Values estimated by a neural network for known or invented materials.

ML-r2SCAN+rVV10 gives Pn-3m SiC2N4(110) on Im-3m W(110) (remark: this method failed a lab check) a work of separation per unit area of 1.57 J/m2.
ML-r2SCAN+rVV10 gives cubic CoSi<sub>2</sub>(111)/SiC(110) (F-43m), coincidence cell 2 (remark: this method failed a lab check) a work of separation per unit area of 3.09 J/m2.
ML-r2SCAN+rVV10 predicts that cubic TaN(100)/monoclinic CaGa<sub>4</sub>O<sub>7</sub>(110) (remark: this method failed a lab check) has a work of separation per unit area of 2.04 J/m2.
ML-r2SCAN+rVV10 gives orthorhombic Mo<sub>2</sub>C(101)/tetragonal Nb<sub>5</sub>Te<sub>4</sub>(110) (remark: this method failed a lab check) a work of separation per unit area of 2.13 J/m2.
ML-r2SCAN+rVV10 gives hexagonal LaZn<sub>5</sub>(0001)/hexagonal Ho(10-11), coincidence cell 3 (remark: this method failed a lab check) a work of separation per unit area of 3.09 J/m2.
ML-r2SCAN+rVV10 gives I4/m Nb5Te4(100) on P63/mmc WSe2(0001) (remark: this method failed a lab check) a work of separation per unit area of 0.18 J/m2.
ML-r2SCAN+rVV10 gives β-WP<sub>2</sub>(021)/hexagonal Zr(0001) (remark: this method failed a lab check) a work of separation per unit area of 4.18 J/m2.
ML-r2SCAN+rVV10 gives Fm-3m Co2FeAl(110) on Cmcm ScSi(001), fit 4 (remark: this method failed a lab check) a work of separation per unit area of 3.10 J/m2.
ML-r2SCAN+rVV10 gives Fm-3m TbTe(100) on F-43m HfPdSn(110) (remark: this method failed a lab check) a work of separation per unit area of 1.75 J/m2.
ML-r2SCAN+rVV10 gives λ-LaBO<sub>3</sub>(101)/cubic NaCl(100) (remark: this method failed a lab check) a work of separation per unit area of 0.57 J/m2.
ML-r2SCAN+rVV10 gives tetragonal WSi<sub>2</sub>(001)/rhombohedral MgCN<sub>2</sub>(01-12) (remark: this method failed a lab check) a work of separation per unit area of 0.77 J/m2.
ML-r2SCAN+rVV10 predicts that hexagonal NbN(10-10)/monoclinic Ba<sub>2</sub>Bi<sub>2</sub>O<sub>5</sub>(10-1) (remark: this method failed a lab check) has a work of separation per unit area of 0.82 J/m2.
ML-r2SCAN+rVV10 predicts that wurtzite-stannite Cu<sub>2</sub>MgSiSe<sub>4</sub>(010)/monoclinic Lu<sub>2</sub>WO<sub>6</sub>(100) (remark: this method failed a lab check) has a work of separation per unit area of 0.75 J/m2.
ML-r2SCAN+rVV10 predicts that tetragonal BaZrN<sub>2</sub>(001)/orthorhombic ScAlN<sub>2</sub>(010) [wurtzite (10-10)] (remark: this method failed a lab check) has a work of separation per unit area of 1.39 J/m2.
ML-r2SCAN+rVV10 predicts that C2/c Li3TaO4(001) on R-3m Ba3V2O8(0001) (remark: this method failed a lab check) has a work of separation per unit area of 0.83 J/m2.
ML-r2SCAN+rVV10 predicts that P6/mmm YCu5(10-10) on P-62m Pd2Si(10-10) (remark: this method failed a lab check) has a work of separation per unit area of 3.27 J/m2.
ML-r2SCAN+rVV10 predicts that B20 PdGa(110)/cubic BaSnO<sub>3</sub>(100) (remark: this method failed a lab check) has a work of separation per unit area of 1.77 J/m2.
ML-r2SCAN+rVV10 predicts that tetragonal Co<sub>2</sub>B(101)/hexagonal Al<sub>5</sub>C<sub>3</sub>N(0001) (remark: this method failed a lab check) has a work of separation per unit area of 2.09 J/m2.
ML-r2SCAN+rVV10 gives Fm-3m LiF(100) on F-43m AlAs(110) (remark: this method failed a lab check) a work of separation per unit area of 0.41 J/m2.
ML-r2SCAN+rVV10 gives SnSe(010) (Cmcm)/AgPF<sub>6</sub>(100) (Ia-3) (remark: this method failed a lab check) a work of separation per unit area of 0.45 J/m2.
ML-r2SCAN+rVV10 predicts that cubic AlP(111)A/SrAu<sub>2</sub>P<sub>4</sub>(001) (Fddd) (remark: this method failed a lab check) has a work of separation per unit area of 1.55 J/m2.
ML-r2SCAN+rVV10 gives cubic RbI(110)/tetragonal Bi<sub>2</sub>O<sub>2</sub>Te(103) (remark: this method failed a lab check) a work of separation per unit area of 0.37 J/m2.
ML-r2SCAN+rVV10 gives C2/m AlNbO4(001) on Fm-3m Rh(111) (remark: this method failed a lab check) a work of separation per unit area of 1.41 J/m2.
ML-r2SCAN+rVV10 gives R-3m Bi4Se3(0001) on Pnma Sb2Se3(100) (remark: this method failed a lab check) a work of separation per unit area of 0.27 J/m2.
ML-r2SCAN+rVV10 gives rhombohedral MgPdF<sub>6</sub>(0001)/β-BaCu<sub>4</sub>S<sub>3</sub>(010) (remark: this method failed a lab check) a work of separation per unit area of 2.06 J/m2.
ML-r2SCAN+rVV10 gives α-Al(111)/hexagonal Ho(0001), coincidence cell 2 (remark: this method failed a lab check) a work of separation per unit area of 2.63 J/m2.
ML-r2SCAN+rVV10 predicts that cubic C(111)/cubic LaN(100) (remark: this method failed a lab check) has a work of separation per unit area of 2.63 J/m2.
ML-r2SCAN+rVV10 predicts that cubic PtAl(100)/fcc Cu(111), coincidence cell 3 (remark: this method failed a lab check) has a work of separation per unit area of 2.93 J/m2.
ML-r2SCAN+rVV10 predicts that hexagonal MoC(11-20)/orthorhombic La<sub>2</sub>TiO<sub>5</sub>(001) (remark: this method failed a lab check) has a work of separation per unit area of 2.00 J/m2.
ML-r2SCAN+rVV10 gives cubic KZnF<sub>3</sub>(110)/TiO<sub>2</sub>(101) (P4<sub>2</sub>/mnm), coincidence cell 2 (remark: this method failed a lab check) a work of separation per unit area of 1.50 J/m2.
ML-r2SCAN+rVV10 gives P4/nmm BiOBr(001) on Cmcm Hf3AlN(001) (remark: this method failed a lab check) a work of separation per unit area of 0.88 J/m2.
ML-r2SCAN+rVV10 gives tetragonal InGaP<sub>2</sub>(001) [zincblende (100)]/tetragonal Ba<sub>3</sub>SiO<sub>5</sub>(001) (remark: this method failed a lab check) a work of separation per unit area of 1.29 J/m2.